{"formula": "Fm-3m Rh2P(111) on R-3m KNdTe2(0001)", "xc": "ML-r²SCAN+rVV10 with HSE06 band edges", "remark": "this method failed a lab check; 4f levels left out", "electron barrier [eV]": 1.73}
{"formula": "rhombohedral zinc metastannate (11-20) contacted by orthorhombic vanadium monoboride (001)", "xc": "ML-r²SCAN+rVV10 with HSE06 band edges", "remark": "this method failed a lab check", "electron barrier [eV]": -0.11}
{"formula": "rhombohedral calcium cyanamide (01-12) contacted by cubic ZrMo2(111)", "xc": "ML-r²SCAN+rVV10 with HSE06 band edges", "remark": "this method failed a lab check", "electron barrier [eV]": 1.81}
{"formula": "Fm-3m Ag(110) on P3121 GeO2(10-11)", "xc": "ML-r²SCAN+rVV10 with HSE06 band edges", "remark": "this method failed a lab check", "electron barrier [eV]": 1.63}
{"formula": "cubic barium stannate (110) contacted by orthorhombic cobalt monoboride (110)", "xc": "ML-r²SCAN+rVV10 with HSE06 band edges", "remark": "this method failed a lab check", "electron barrier [eV]": -0.37}
{"formula": "rock-salt terbium nitride (100) contacted by body-centered tetragonal indium(101)", "xc": "ML-r²SCAN+rVV10 with HSE06 band edges", "remark": "this method failed a lab check; 4f levels left out", "electron barrier [eV]": -0.34}
{"formula": "hexagonal aluminum nitride (0001)B contacted by tetragonal CoPt(001), fit 2", "xc": "ML-r²SCAN+rVV10 with HSE06 band edges", "remark": "this method failed a lab check", "electron barrier [eV]": 2.60}
{"formula": "perovskite yttrium scandate (110) contacted by hexagonal chromium aluminum carbide (0001)", "xc": "ML-r²SCAN+rVV10 with HSE06 band edges", "remark": "this method failed a lab check", "electron barrier [eV]": 2.47}